GeSnO3 (#148), at 300 K
functional: ML-r2SCAN+rVV10
frequency at 90% cumulative lattice thermal conductivity: 117 1/cm

VAuF6 (#2), at 300 K
functional: ML-r2SCAN+rVV10
frequency at 90% cumulative lattice thermal conductivity: 283 1/cm

BaV2O6 (C2/m), at 300 K
functional: ML-DFT (r2SCAN)
frequency at 90% cumulative lattice thermal conductivity: 623 1/cm

orthorhombic Cu4O(AsO4)2, at 300 K
functional: ML-DFT (r2SCAN)
frequency at 90% cumulative lattice thermal conductivity: 202 1/cm

SrY2Te4 (#109), at 300 K
functional: ML-DFT (r2SCAN)
frequency at 90% cumulative lattice thermal conductivity: 113 1/cm

rubidium fluoride (RbF) (#225), at 300 K
functional: ML-DFT (r2SCAN)
frequency at 90% cumulative lattice thermal conductivity: 102 1/cm

ZnAu2F8 (#124), at 300 K
functional: ML-DFT (r2SCAN)
frequency at 90% cumulative lattice thermal conductivity: 121 1/cm

RaAl4O7 (#12), at 300 K
functional: ML-DFT (r2SCAN)
frequency at 90% cumulative lattice thermal conductivity: 442 1/cm

Ba2SiTe2Se2 (#11), at 300 K
functional: ML-r2SCAN+rVV10
frequency at 90% cumulative lattice thermal conductivity: 76 1/cm

MoCrSbO6 (#102), at 300 K
functional: ML-r2SCAN+U
frequency at 90% cumulative lattice thermal conductivity: 209 1/cm

Cu4SnP10 (#160), at 300 K
functional: ML-DFT (r2SCAN)
frequency at 90% cumulative lattice thermal conductivity: 199 1/cm

Ca2AlSiP (#11), at 300 K
functional: ML-r2SCAN+rVV10
frequency at 90% cumulative lattice thermal conductivity: 192 1/cm

MgZn3Se4 (#215), at 300 K
functional: ML-DFT (r2SCAN)
frequency at 90% cumulative lattice thermal conductivity: 91 1/cm

Ba3SrZn2O6 (Ibam), at 300 K
functional: ML-DFT (r2SCAN)
frequency at 90% cumulative lattice thermal conductivity: 195 1/cm

Mg3Sc4Ga6O18 (#4), at 300 K
functional: ML-DFT (r2SCAN)
frequency at 90% cumulative lattice thermal conductivity: 139 1/cm

Sc3GaO6 (#148), at 300 K
functional: ML-DFT (r2SCAN)
frequency at 90% cumulative lattice thermal conductivity: 213 1/cm

AlAuF6 (#2), at 300 K
functional: ML-r2SCAN+U+rVV10
frequency at 90% cumulative lattice thermal conductivity: 259 1/cm

CaMg5As4 (P-3m1), at 300 K
functional: ML-r2SCAN+rVV10
frequency at 90% cumulative lattice thermal conductivity: 156 1/cm

lanthanum yttrium oxide (LaYO3) (#62), at 300 K
functional: ML-DFT (r2SCAN)
frequency at 90% cumulative lattice thermal conductivity: 282 1/cm

Cs2RbVCl6 (#225), at 300 K
functional: ML-r2SCAN+U+rVV10
frequency at 90% cumulative lattice thermal conductivity: 114 1/cm

K2Sb2 (P63/mmc), at 300 K
functional: ML-r2SCAN+rVV10
frequency at 90% cumulative lattice thermal conductivity: 70.5 1/cm

Ca2NdRuO6 (#14), at 300 K
functional: ML-DFT (r2SCAN)
frequency at 90% cumulative lattice thermal conductivity: 201 1/cm

RbCuThSe2S (#63), at 300 K
functional: ML-DFT (r2SCAN)
frequency at 90% cumulative lattice thermal conductivity: 94 1/cm

AcBr3 (P63/m), at 300 K
functional: ML-r2SCAN+rVV10
frequency at 90% cumulative lattice thermal conductivity: 91 1/cm